Estimated by a model fitted to DFT

According to ML-HSE06, I(i)^+3 in HfSiO4 [I41/amd] (zircon-type) has a kinetic barrier to long-range diffusion of 1.38 eV.

According to surrogate HSE06, B at a site normally held by Zn and a single O atom replacing S on neighbouring sites in zinc-blende ZnS has a binding energy (positive if they attract) (Fermi level at mid-gap) of 0.3 eV.

According to estimated HSE06, Mo in place of one Al atom next to a Mn_i interstitial in α-Al2O3 has a pair binding energy for a Fermi level at the conduction band's bottom of 1.26 eV.

According to surrogate HSE06, interstitial Bi, q = +5 in bixbyite Y2O3 has a hopping barrier for long-range diffusion of 2.09 eV.

At the ML-estimated HSE06 level, the Ti_Ga-Cu_i complex in ZB GaAs (remark: shallow levels aren't counted) shows a thermodynamic +2/+1 level above the valence band of 0.32 eV.

At the ML-r2SCAN level, the +3 state of Lu on interstitial sites in rock-salt MgO shows a migration energy of 3.6 eV.

According to ML-HSE06 hybrid DFT, vanadium substituting for C paired with S substituting for C in 4H-carborundum has a binding energy (positive if they attract) (S_C(+1) + vanadium_C(-1) → S_C–vanadium_C(0)) of 0.89 eV.

At the ML-HSE06 level, P on O's site next to Ti on Hf's site in monoclinic HfO2 [P21/c] shows a charge-conserving binding energy for P_O(-1) + Ti_Hf(-2) → P_O–Ti_Hf(-3) of -0.19 eV.

At the estimated HSE06 level, the nearest-neighbour pair of the Ga monovacancy and interstitial Li in wurtzite GaN shows an energy lowering upon pairing, v_Ga(-2) + Li_i(+1) → v_Ga–Li_i(-1) of 2.62 eV.

At the ML-estimated HSE06 hybrid DFT level, Cl on C's site next to interstitial vanadium (V, which isn't a vacancy) in C [Fd-3m] shows a complex binding energy for E_F at the CBM (positive means attraction) of 4.57 eV.

According to ML-HSE06, interstitial Fe paired with a Na atom at an interstitial site in quartz (SiO2) [P3221] has a charge-conserving binding energy for Fe_i(0) + Na_i(+1) → Fe_i–Na_i(+1) of 0.21 eV.

According to surrogate HSE06, Cd on Si's site next to Mg on Si's site in beta-Si3N4 [P63/m] has a charge-neutral pair binding energy of 1.14 eV.

At the ML-HSE06 level, a C_i interstitial next to interstitial oxygen in β-Ga2O3 shows a binding energy (positive if they attract) (between neutral defects) of 2.39 eV.

According to surrogate r2SCAN, vacancy-mediated S diffusion in CaF2 [Fm-3m] (fluorite-type, on F's site, paired with a vacancy of F, charge 0) has a migration barrier of 1.85 eV.

At the ML-HSE06 level, the Al_Ge substitutional defect and I occupying one O site on neighbouring sites in argutite (GeO2) shows a binding energy (positive if they attract) (Al_Ge(0) + I_O(+2) → Al_Ge–I_O(+2)) of 1.68 eV.

At the estimated HSE06 level, interstitial Sb with charge +1 in BAs [F-43m] (zinc-blende) shows a migration barrier of 1.91 eV.